Machine-learning estimates, not calculations

formula, functional, remark, result
I4/mcm V5Si3(100) on F-43m CdTe(100), ML-estimated r2SCAN+rVV10, this method failed a lab check: work of separation, work of separation per unit area 2.17 J/m²
orthorhombic AlGaN₂ (010) [wurtzite (10-10)] grown on monoclinic ScTaO₄ (010), ML-estimated r2SCAN+rVV10, -, work of separation per unit area 1.84 J/m²
In (101) in contact with PbWO₄ (001) (scheelite structure), ML-estimated r2SCAN+rVV10, this method failed a lab check: a work of adhesion's change between two substrates, interface separation energy 0.46 J/m²
hexagonal NbSi₂ (0001) grown on trigonal GaPO₄ (0001), ML-estimated r2SCAN+rVV10, this method failed a lab check: work of separation, work of separation per unit area 2.11 J/m²
hexagonal WN (10-10) grown on hexagonal NbB₂ (10-11), ML-estimated r2SCAN+rVV10, -, work of separation per unit area 1.87 J/m²
fluorite-type NiSi₂ (110) grown on cubic PbSe (110), ML-estimated r2SCAN+rVV10, this method failed a lab check: work of separation, work of separation per unit area 0.77 J/m²
orthorhombic AuSn₄ (001) grown on hexagonal CuScO₂ (10-10), ML-estimated r2SCAN+rVV10, this method failed a lab check: work of separation, work of separation per unit area 0.59 J/m²
monoclinic TaS₃ (10-2) grown on orthorhombic NiSi (011), ML-estimated r2SCAN+rVV10, -, work of separation per unit area 1.12 J/m²
tetragonal AlGaAs₂ (100) [zincblende (110)] grown on monoclinic Gd₃BiO₃ (100), ML-estimated r2SCAN+rVV10, -, work of separation per unit area 1.44 J/m²
cubic LaRh₂ (111) grown on MAX-phase Ti₂AlN (0001), ML-estimated r2SCAN+rVV10, -, work of separation per unit area 3.17 J/m²
tetragonal SrGa₄ (103) grown on orthorhombic Ag₂BaSnS₄ (010), ML-estimated r2SCAN+rVV10, this method failed a lab check: work of separation, work of separation per unit area 0.83 J/m²
hexagonal AuSn (0001) grown on wurtz-stannite Cu₂CdSiS₄ (010), ML-estimated r2SCAN+rVV10, this method failed a lab check: work of separation, work of separation per unit area 0.71 J/m²
MAX-phase Ti₂GaN (0001) grown on tetragonal TiAlN₂ (001) [rock salt (100)], ML-estimated r2SCAN+rVV10, -, work of separation per unit area 3.2 J/m²
Pb (001) in contact with ZrO₂ (−111) (baddeleyite structure), ML-estimated r2SCAN+rVV10, this method failed a lab check: a work of adhesion's change between two substrates, interface separation energy 0.45 J/m²
cubic LaPt₂ (100) grown on tetragonal Cu₂ZnGeS₄ (001), ML-estimated r2SCAN+rVV10, this method failed a lab check: work of separation, work of separation per unit area 2.25 J/m²
orthorhombic Ru₂Si (100) grown on TiSi₂ (001) [Fddd], ML-estimated r2SCAN+rVV10, -, work of separation per unit area 5.11 J/m²
orthorhombic SrNbO₃ (101) grown on cubic Mg₃NF₃ (100), ML-estimated r2SCAN+rVV10, this method failed a lab check: work of separation, work of separation per unit area 2.89 J/m²
P63/mmc Zn(0001) on P63/mmc Be(10-10), ML-estimated r2SCAN+rVV10, -, work of separation per unit area 2.01 J/m²
cubic Ba₃SnO (100) grown on bcc Ta (110), ML-estimated r2SCAN+rVV10, -, work of separation per unit area 1.9 J/m²
C49 ZrSi₂ (010) grown on SiC (110) [F-43m], ML-estimated r2SCAN+rVV10, this method failed a lab check: work of separation, work of separation per unit area 2.94 J/m²
hexagonal PtSb (10-10) grown on α-Pt₂Si (112), ML-estimated r2SCAN+rVV10, -, work of separation per unit area 1.99 J/m²
I41/amd TbPO4(100) on R-3m KYS2(0001), ML-estimated r2SCAN+rVV10, -, work of separation per unit area 0.31 J/m²
hexagonal Hf₅Si₃ (10-10) grown on rutile IrO₂ (100), ML-estimated r2SCAN+rVV10, -, work of separation per unit area 5.91 J/m²
Im-3m Ta(100) on Pm-3m K3AuO(100), ML-estimated r2SCAN+rVV10, this method failed a lab check: work of separation, work of separation per unit area 1.03 J/m²
delafossite PtCoO₂ (0001) grown on fcc Pb (111), ML-estimated r2SCAN+rVV10, -, work of separation per unit area 3.82 J/m²
cubic SrPd₂ (111) grown on fcc Rh (100), ML-estimated r2SCAN+rVV10, -, work of separation per unit area 2.73 J/m²
cubic MgAu (100) grown on orthorhombic Fe₃Al₂Si₄ (021), ML-estimated r2SCAN+rVV10, -, work of separation per unit area 2.41 J/m²
tetragonal PdHg (101) grown on fcc Rh (111), ML-estimated r2SCAN+rVV10, -, work of separation per unit area 3.06 J/m²
Al(111) on NbSi2(0001) (C40 structure), ML-estimated r2SCAN+rVV10, "this method has passed no lab check, and failed one on pairs that react", interface separation energy 2.71 J/m²
I4/mcm Ir3Si(001) on Pnma HfSi(110), ML-estimated r2SCAN+rVV10, -, work of separation per unit area 4.92 J/m²
P-31c Ti6O(10-10) on P4/mmm FePt(001), ML-estimated r2SCAN+rVV10, -, work of separation per unit area 5.08 J/m²
tetragonal V₃B₂ (110) grown on monoclinic Te₂O₅ (100), ML-estimated r2SCAN+rVV10, this method failed a lab check: work of separation, work of separation per unit area 5.99 J/m²